A fitted model's guesses for real and hypothetical materials (not calculations).

[ML-r2SCAN+rVV10 with HSE06 band edges] fluorite-type PrH2(111)/cubic Na2S(110), lattice match 2 (remark: this method failed a lab check; 4f levels left out): Schottky barrier height for electrons = 0.26 eV
[ML-DFT (r2SCAN)] Hf2Si/3C-SiC(100): interface energy per unit area = 2.06 J/m2
[ML-DFT (r2SCAN)] PbGe2O6 [P-31m]: bulk modulus = 193 GPa
[ML-DFT (r2SCAN)] Al host with I solute at T = 750 K: ΔG_seg at grain boundaries = -1.77 eV
[ML-r2SCAN with hybrid band edges] amorphous Si0.6Zr0.4O2 on 4H-SiC (remark: a learned potential made the glass; this method failed a lab check): conduction band offset ΔEc (positive if lower in 4H-SiC) = 1.72 eV
[ML-r2SCAN+rVV10] Ba4Sb3 [C2/m], (10-1) facet: surface formation energy = 0.52 J/m2
[ML-hybrid DFT (HSE06)] CuO6Pd2Rb2 [C2/m]: predicted Eg = 2.68 eV
[ML-DFT (r2SCAN)] Zr6Nb3P2N7 [R-3m], (01-12) surface: E_vac − EF = 3.16 eV
[ML-DD-RSH-CAM] Ga2P4Sr3 [Pnnm], gallium-on-strontium antisite defect (Ga(Sr)) (remark: further charges may be stable): acceptor ionization energy (0/1-) = 0.92 eV
[ML-r2SCAN+U] Co3NiO8Tl [C2/m], (201) facet, from the bulk band edges: ionization potential (IP) = 6.39 eV
[ML-DFT (LDA)] Ca2AgAu [P4/nmm], (101) surface: surface formation energy = 0.79 J/m2
[ML-DFT (r2SCAN)] O24P6Sb3Ta [R3]: hole effective mass mh* = 9.3 m0
[ML-r2SCAN+rVV10] Td-MoTe2–1L-InSe interface: unrelaxed separation energy per unit area = 0.23 J/m2
[ML-DFT (r2SCAN)] PtGa2/InGaAs2(001): interface energy per unit area = 0.85 J/m2
[ML-r2SCAN+rVV10] SSe2Tl6 [P2/m]: shear elastic modulus = 9.2 GPa
[ML-hybrid DFT (HSE06)] amorphous Se0.15S0.85 (remark: a learned potential made the glass): predicted band gap excluding tail states = 3.15 eV
[ML-DFT (r2SCAN)] Mo2O8RbY [P-3m1], (01-13) facet: ionization potential (IP) = 7.57 eV
[ML-HSE06 with spin–orbit coupling] In0.25Al0.75As0.625Sb0.375/In0.75Al0.125Ga0.125As0.75Sb0.25 heterostructure, (110) orientation, at the in-plane lattice constant of InAs (remark: this method failed a lab check): valence band offset ΔEv (positive if lower in In0.75Al0.125Ga0.125As0.75Sb0.25) = -0.09 eV
[ML-DFT (r2SCAN)] BBe2CsF2O3 [R32], pair of Be_Cs and Cs_Be antisite defects, charge: 0: site-exchange energy for two neighboring atoms = 5.38 eV
[ML-r2SCAN+rVV10] Sc2Te5 [C2/m]: predicted Eg = 0.15 eV
[ML-r2SCAN+rVV10] Cd8NaSc32Zn23 [P-42m]: bulk modulus = 78 GPa
[ML-r2SCAN+rVV10] amorphous La43Mg36Ta21 oxide (remark: a learned potential made the glass): formation energy per atom = -3.34 eV per atom
[ML-hybrid DFT (HSE06)] Cl2H12O4Sn9 [P21]: predicted Eg = 2.59 eV
[ML-DFT (r2SCAN)] Ge2InLi4Sn [R3m]: formation energy = -0.33 eV per atom
[ML-r2SCAN with HSE06's shift] amorphous HfAlOxNy (Hf:Al = 90:10, O:N = 33:67) (remark: a learned potential made the glass; this method failed a lab check): predicted Tauc gap energy ET = 3.02 eV
[ML-r2SCAN with HSE06 band edges] HfGe2 on GaAs(001) (remark: this method failed a lab check): Schottky barrier height for electrons = 0.64 eV
[ML-r2SCAN+rVV10 with HSE06 band edges] monolayer PdS2 on Zn(10-10) (remark: this method failed a lab check): Schottky barrier height for electrons = 0.53 eV
[ML-hybrid DFT (HSE06)] Cu2MoO6Ra [Fm-3m], (210) facet, from the bulk band edges: ionization potential (IP) = 6.38 eV
[ML-hybrid DFT (HSE06)] AsSi [R-3m], (0001) facet, from the bulk band edges: ionization potential (IP) = 4.99 eV
[ML-DFT (r2SCAN)] PbRh2Sn [C2/m]: formation energy = -0.28 eV per atom
[ML-r2SCAN+rVV10] C15H12AuNO2 [P-1], (-111) facet: surface formation energy = 0.13 J/m2
[ML-r2SCAN+rVV10 with HSE06 band edges] cubic LaTe(100)/tetragonal SnO2(100) (remark: this method failed a lab check): Schottky barrier height for electrons = -0.64 eV